| Formula | Space group | Case | Theory | Remark | Result |
|---|---|---|---|---|---|
| F-43m CdTe(110) on P63mc ZnS(10-10) [4H polytype] | - | - | ML-r2SCAN+rVV10 with HSE06 band edges | - | VBO (film relative to the substrate) 0.93 eV |
| GaAg<sub>2</sub>GeS<sub>4</sub> | I-4, no. 82 | - | ML-r²SCAN | - | bulk modulus K 59 GPa |
| amorphous Sb44Se46Te10 | - | - | ML-r²SCAN | a learned potential made the glass | ε<sub>s</sub> 33.6 |
| tellurium(VI) oxide (TeO<sub>3</sub>) | Im-3, no. 204 | neutral O vacancy, in the oxygen-rich limit | ML-r2SCAN+rVV10 | - | defect formation energy 2.12 eV |
| Pt3Sn(111) on Ti-ended TiB2(0001) (aluminium diboride structure) | - | - | ML-r2SCAN+rVV10 | this method failed a lab check | work of separation 5.15 J m⁻² |
| Pb(111) on top of zircon-structured ScPO<sub>4</sub>(100) | - | - | ML-r2SCAN+rVV10 | this method failed a lab check | work of separation 0.36 J m⁻² |
| Ta<sub>5</sub>Si<sub>3</sub>/InGaP<sub>2</sub>(110) | - | - | ML-r2SCAN with HSE06 band edges | this method failed a lab check | n-SBH 0.77 eV |
| Y<sub>3</sub>O<sub>4</sub>Br | Cmcm, no. 63 | Pr dopant on an O site, growth conditions giving the lowest defect formation energy | ML-r2SCAN with HSE06 band edges | further charges may be stable | formation energy (E<sub>F</sub> = E<sub>g</sub>/2) 1.03 eV |
| Bi<sub>2</sub>PS<sub>2</sub> | C2/m, no. 12 | H dopant on a S site | ML-r2SCAN+rVV10 with HSE06 band edges | further charges may be stable | E(0/+1) - E<sub>VBM</sub> 0.72 eV |
| P6<sub>3</sub>/mmc Re(0001)/Pmc2<sub>1</sub> AlInN<sub>2</sub>(110) [wurtzite (10-10)] Schottky contact | - | - | ML-r2SCAN+rVV10 with HSE06 band edges | this method failed a lab check | n-SBH 0.27 eV |
| F-43m GaAs(111)A/F-43m ScNiBi(110) | - | - | ML-r2SCAN+rVV10 | this method failed a lab check | work of separation 1.49 J m⁻² |
| Sn<sub>4</sub>Cu<sub>4</sub>HfSc<sub>2</sub> | R-3m, no. 166 | - | ML-r²SCAN | - | bulk modulus K 98 GPa |
| Al<sub>0.5</sub>Ga<sub>0.5</sub>As<sub>0.125</sub>Sb<sub>0.875</sub>/GaSb on a (001) GaAs substrate | - | - | ML-HSE06 with spin–orbit coupling | this method failed a lab check | VBO (first layer relative to the second layer) -0.32 eV |
| y-YDS | - | Mg dopant on an Y site | ML-r2SCAN with HSE06 band edges | further charges may be stable | acceptor ionization energy (−1/0) 1.70 eV |
| monolayer BiOBr on Rh(100) | - | - | ML-r2SCAN+rVV10 with HSE06 band edges | this method failed a lab check | n-SBH -0.38 eV |
| Au<sub>2</sub>CuCsS<sub>2</sub> | C2/m, no. 12 | - | ML-r2SCAN+rVV10 | - | m<sub>h</sub>* 0.56 mₑ |